Calculated results with some random noise added

- wurtzite GaN (P63mc), nearest-neighbor pair of substitutional P on the N sublattice and a Mg atom occupying a Ga site: approximate HSE06 (remark: Mg_Ga–P_N can rearrange into a lower defect) transition level above valence band (0/-1) 1.76 eV
- orthorhombic Si2N2O, P on Si's site: approximate HSE06 (remark: some electrons of P_Si(-3) may be the host's own) thermodynamic -1/-3 level above the valence band 6.14 eV
- silicon, Al on Si's site next to Al on Si's site: approximate HSE06 ε(-1/-2) − E_V 1.88 eV
- wurtzite AlN, complex of Ga on the Al site and Y substituting for Al: approximate HSE06 (remark: at or just beyond a band edge in HSE06) 0/-1 charge-state transition energy above the VBM 5.78 eV
- α-Al2O3, nearest-neighbor pair of a Si_Al substitution and a nitrogen atom occupying an oxygen site: approximate HSE06 transition level above valence band (0/-2) 7.61 eV
- hexagonal La2O3, vacancy of O next to a vacancy of O: approximate HSE06 ε(+1/0) above the valence band maximum 4.39 eV
- tetragonal SrTiO3, nearest-neighbour configuration of La occupying one Sr site and the Mg-on-Ti substitution: approximate HSE06 (remark: sensitive to the host's soft mode; the perfect host can distort, which the reference lacks; the host may rearrange around La_Sr–Mg_Ti(+1)) +1/-1 level relative to the VBM 1.26 eV
- monoclinic ZrO2, C substituting for O immediately neighbouring a single C atom replacing O: approximate HSE06 (remark: C_O–C_O(+6) may not be converged; a level of C_O–C_O may be missing) ε(+6/+4) above the valence band maximum 1.56 eV
- C (Fd-3m), substitutional B on the C sublattice next to a C vacancy: approximate HSE06 energy of the 0/-1 transition above the valence band top 1.85 eV
- 4H-SiC, 1NN complex of Sc at a site normally held by Si with C occupying one Si site: approximate HSE06 ε(+1/0) referenced to the valence band edge 0.14 eV
- zinc-blende GaAs, Ga substituting for As as a nearest neighbour of substitutional Sn on the Ga site: approximate HSE06 (remark: Ga_As–Sn_Ga(0) can rearrange into a lower defect; Ga_As–Sn_Ga(-1) can rearrange into a lower defect) (0/-1) level measured from the valence band maximum 0.3 eV
- cubic InP (F-43m), gallium atom occupying a phosphorus site: approximate HSE06 transition level for -1/-2 relative to the VBM 1.22 eV